Neither calculated nor measured, every value below is a machine-learned model's estimate of what the named method would find. Some random noise has been added.

Property: pair binding energy for neutral pair from neutral constituents (> 0 is attractive); system: Ca on Ge's site next to Cl on Ge's site in diamond-cubic Ge (Fd-3m); ML-estimated HSE06 value: 3.50 eV.
We report the ML-estimated HSE06 binding energy (positive if they attract) (between neutral defects) for a boron-on-tin substitution adjacent to vanadium at an interstitial site in α-tin monoxide as about -0.5 eV.
Here the work of separation after relaxation for Cr (110) deposited over 7.3e14 atoms/cm² of boron on rock salt-type TaN (110) (remark: not checked against measurements) is given by ML-estimated r2SCAN as about 4.6 J m-2.
This section concerns a complex of the carbon vacancy and silicon-site chromium in zinc-blende silicon carbide, whose binding energy (positive if they attract) (between neutral defects) in ML-estimated HSE06 is 2.4 eV.
The short answer is that the ML-estimated r2SCAN+rVV10 work of adhesion (energy per area to part the interface into relaxed surfaces, leaving the impurity where the energy is lower) for a layer of Ag (111) on a substrate of Ta-terminated ε-TaN-type TaN (0001) with fluorine at a dose of 1.1e15 cm^-2 sandwiched between them (remark: this method has passed no lab check, and failed one on pairs that react) is 0.6 J m-2.
Next is the Cu3Au (111)/Co-terminated CoSi (111) boundary decorated with 7.0e14 atoms/cm² of hydrogen (remark: this method has passed no lab check, and failed one on pairs that react), where ML-estimated r2SCAN+rVV10 puts the relaxed work of separation (impurity left on the energetically preferred surface) at 2.04 J m-2.
Estimated binding energy of the complex (neutral defects, positive if bound) for Cd on La's site next to Pt on La's site in rhombohedral LaAlO3 (R-3c) (ML-estimated HSE06): -0.2 eV.
Here the relaxed separation work for Au (001) on bixbyite-type In2O3 (110) with 1/4 ML of sulfur trapped beneath the film (remark: not checked against measurements) is given by ML-estimated r2SCAN as 0.2 J m-2.
We consider the ruthenium interstitial at the interface between amorphous SnO2 and Si (001) (remark: an idealized interface; a learned potential made the glass), for which the ML-estimated r2SCAN segregation energy per atom (most stable interface position minus a position inside the semiconductor) is -0.6 eV.
As for the Fe (110)-on-WO3 (001) interface carrying oxygen at 0.44 monolayer coverage (remark: not checked against measurements), the work of separation after relaxation with ML-estimated r2SCAN comes out at 0.6 J m-2.
Note that the ML-estimated r2SCAN dopant segregation energy (positive if the dopant prefers the semiconductor interior to every interface site) for an extra tantalum atom between lattice sites sitting between the amorphous Zr0.9Y0.1O1.95 film and the Si (001) surface (remark: an idealized interface; a learned potential made the glass) is -0.4 eV.
Note that the ML-estimated r2SCAN relaxed separation energy per unit area for the interface between Au (001) and VB (111) containing 1.9e14 atoms/cm² of sulfur (remark: not checked against measurements) is 1.6 J m-2.
Going by ML-estimated r2SCAN, the work of adhesion (energy per area to part the interface into relaxed surfaces, leaving the impurity where the energy is lower) for the Zr (0001)/Ti-terminated TiB2 (0001) interface after the addition of phosphorus at 1.17 monolayer coverage (remark: not checked against measurements) should be 3.7 J m-2.
For an interface holding nitrogen at 5.2 atoms per nm² between TiN (001) and HfSi (111) (remark: not checked against measurements), the relaxed separation work (lower of the values for leaving the impurity on the film or on the substrate) expected from ML-estimated r2SCAN is 0.9 J m-2.
